Machine-learning estimates, not calculations

| Compound | Symmetry | Case | Theory | Remark | Result |
|---|---|---|---|---|---|
| 4H-SiC | - | nearest-neighbor pair of a Li atom at an interstitial site and interstitial C | surrogate HSE06 | shallow levels aren't counted | transition level above valence band (0/-1) 2.01 eV |
| cubic diamond (C) | - | complex of the Co_i defect and one Na atom in an interstitial position at nearest-neighbour separation | surrogate HSE06 | shallow levels aren't counted | 0/-1 thermodynamic level (from VBM) 5.22 eV |
| h-BN | P63/mmc | W replacing a B atom beside substitutional Mg on the B sublattice | surrogate HSE06 | shallow levels aren't counted | transition level above valence band (0/-1) 4.54 eV |
| monoclinic ZrO2 | - | In at a site normally held by Zr paired with Cl on the O sublattice at nearest-neighbour distance | ML-HSE06 | shallow levels aren't counted | thermodynamic -1/-2 level above the valence band 4.99 eV |
| β-Ga2O3 | C2/m, No. 12 | tin-on-gallium substitution complexed with interstitial vanadium | ML-HSE06 | shallow levels aren't counted | transition level above valence band (+4/+3) 1.65 eV |
| SiGe, ordered as zinc blende (the real alloy is random) | - | interstitial Cr atom in the first coordination shell of the B_Ge substitutional defect | ML-HSE06 | shallow levels aren't counted | transition level above valence band (+1/0) 0.39 eV |
| Hf0.5Zr0.5O2 in hafnia's polar orthorhombic form, with Hf and Zr in alternate (001) planes | - | Sr_Hf substitutional defect with a single Ca atom replacing Hf as its nearest neighbour | ML-HSE06 | shallow levels aren't counted | +1/0 level relative to the VBM 0.68 eV |
| bulk 2H-MoS2 | - | substitutional Ti on the Mo sublattice beside an As atom occupying a S site | ML-predicted HSE06 | shallow levels aren't counted | location of ε(+1/0) above the valence band edge 0.06 eV |
| monoclinic HfO2 | P21/c | O at an interstitial site adjacent to the Hf vacancy | surrogate HSE06 | shallow levels aren't counted | transition level above valence band (-4/-6) 3.42 eV |
| β-Si3N4 | - | Ge_Si-C_i complex | estimated HSE06 | shallow levels aren't counted | position of the -1/-2 level above the VBM 3.87 eV |